Ti$_4$SbAsN$_2$ in #143
functional: ML-DFT (r2SCAN)
interband ε2 (0.75 eV): 51

AuRhPd in #12
functional: ML-DFT (r2SCAN)
interband ε2 (0.75 eV): 85

AgLaSi$_2$ in #63
functional: ML-DFT (r2SCAN)
interband ε2 (0.75 eV): 39.3

La4Mg10Zn3Sn3Pd in R3m
functional: ML-DFT (r2SCAN)
interband ε2 (0.75 eV): 43.8

Pt$_5$Ni in #65
functional: ML-DFT (r2SCAN)
interband ε2 (0.75 eV): 84

Ba2Pd3ZnSn4 in P-4m2
functional: ML-DFT (r2SCAN)
interband ε2 (0.75 eV): 34.6

ZnPt$_5$Pd$_4$ in #123
functional: ML-DFT (r2SCAN)
interband ε2 (0.75 eV): 68

Sn$_5$Zn$_3$La$_2$ in #115
functional: ML-DFT (r2SCAN)
interband ε2 (0.75 eV): 59

Sb$_3$Al in #221
functional: ML-DFT (r2SCAN)
interband ε2 (0.75 eV): 50.9

Ga$_6$AlSr$_2$Ba in #128
functional: ML-DFT (r2SCAN)
interband ε2 (0.75 eV): 35.6

Pr$_2$Au$_4$Sr in #139
functional: ML-DFT (r2SCAN)
interband ε2 (0.75 eV): 38.1

Fe$_9$Al$_4$Si in #156
functional: ML-DFT (r2SCAN)
interband ε2 (0.75 eV): 45.5